1. In0.5625Al0.4375As0.9375P0.0625/Al0.3125Ga0.6875As0.4375Sb0.5625 heterojunction, (001) orientation, at the in-plane lattice constant of InP: ML-HSE06 + SOC (remark: this method failed a lab check) electron barrier from the first layer into the second 0.36 eV
2. AlAs/In0.9375Al0.0625As0.875Sb0.125 heterojunction, (001) orientation, at the in-plane lattice constant of GaSb: ML-HSE06 + SOC (remark: this method failed a lab check) electron barrier from the first layer into the second -0.70 eV
3. AlSb0.1875As0.8125/Ga0.5In0.5As heterojunction, (110) orientation, at the in-plane lattice constant of InP: ML-HSE06 + SOC (remark: this method failed a lab check) electron barrier from the first layer into the second -0.77 eV
4. InP/AlSb on GaAs0.1875Sb0.8125(001): ML-HSE06 + SOC (remark: this method failed a lab check) electron barrier from the first layer into the second 0.83 eV
5. GaSb0.3125As0.6875/Al0.75Ga0.25As0.0625Sb0.9375 heterojunction, (001) orientation, at the in-plane lattice constant of GaSb: ML-HSE06 + SOC (remark: this method failed a lab check) electron barrier from the first layer into the second 1.07 eV
6. AlSb/InSb0.3125P0.6875 heterojunction, (110) orientation, at the in-plane lattice constant of GaSb: ML-HSE06 + SOC (remark: this method failed a lab check) electron barrier from the first layer into the second -1.05 eV
7. MgS0.625Se0.25Te0.125/Al0.25Ga0.75P0.25Sb0.75 heterojunction, (001) orientation, at the in-plane lattice constant of InP: ML-HSE06 + SOC (remark: this method failed a lab check) electron barrier from the first layer into the second -0.09 eV
8. Ga0.4375In0.5625As/Zn0.375Cd0.25Mg0.375Se0.9375Te0.0625 heterojunction, (001) orientation, at the in-plane lattice constant of InP: ML-HSE06 + SOC (remark: this method failed a lab check) electron barrier from the first layer into the second 0.60 eV
9. In0.625Al0.375As0.625P0.375/Ga0.875Al0.125As heterojunction, (001) orientation, at the in-plane lattice constant of InP: ML-HSE06 + SOC (remark: this method failed a lab check) electron barrier from the first layer into the second -0.19 eV
10. Ga0.6875In0.3125P/GaSb0.125As0.875 heterojunction, (001) orientation, at the in-plane lattice constant of In0.375Ga0.625As: ML-HSE06 + SOC (remark: this method failed a lab check) electron barrier from the first layer into the second -0.33 eV
11. In0.625Ga0.375Sb/GaAs0.5Sb0.5 on In0.375Al0.625Sb(110): ML-HSE06 + SOC (remark: this method failed a lab check) electron barrier from the first layer into the second -0.59 eV
12. In0.125Al0.625Ga0.25N/AlN heterojunction, (0001) orientation, at the in-plane lattice constant of GaN: ML-HSE06 + SOC (remark: this method failed a lab check) electron barrier from the first layer into the second 1.09 eV
13. CdSe/GaAs0.875P0.125 on InAs(110): ML-HSE06 + SOC (remark: this method failed a lab check) electron barrier from the first layer into the second -0.20 eV
14. InSb0.0625As0.9375/Ga0.5Al0.5Sb heterojunction, (001) orientation, at the in-plane lattice constant of GaAs0.25Sb0.75: ML-HSE06 + SOC (remark: this method failed a lab check) electron barrier from the first layer into the second 1.23 eV
15. Al0.75In0.25N/Zn0.8125Cd0.1875O heterojunction, (10−10) orientation, at the in-plane lattice constant of Al0.5625Ga0.4375N: ML-HSE06 + SOC (remark: this method failed a lab check) electron barrier from the first layer into the second -0.81 eV
16. In0.5625Al0.125Ga0.3125P/Ga0.75In0.25As heterojunction, (001) orientation, at the in-plane lattice constant of GaAs: ML-HSE06 + SOC (remark: this method failed a lab check) electron barrier from the first layer into the second -0.44 eV